Surrogate-model predictions

Within ML-estimated r²SCAN+rVV10, orthorhombic ScAlN2(100) [wurtzite (11-20)] on top of hexagonal perovskite Ba5Nb4O15(0001) is found to have a work of separation per unit area of 1.15 J m-2.